Values estimated by a neural network for possibly hypothetical materials (not calculations)

Calculations on Cd3Pt on amorphous HfO2 with ML-r2SCAN (remark: a learned potential made the glass) yield an unrelaxed interfacial separation energy per unit area of 0.8 J/m2.

With ML-r²SCAN+rVV10 with HSE06 band edges, we obtain for the N_Se defect in AlCuP2Se6 (space group P-31c) (defect formation energy minimized over growth conditions) (remark: further charges may be stable) a defect formation energy at mid-gap of 1.8 eV.